pretty sure the ML-estimated c-axis lattice constant of rhombohedral PbRu2O6 (space group R-3m, No. 166) is 9.3 Å
pretty sure the ML-estimated c-axis lattice constant of hexagonal Lu3Mn3Mg1.2Al0.8Si (space group P-62m, No. 189) is 8.1 Å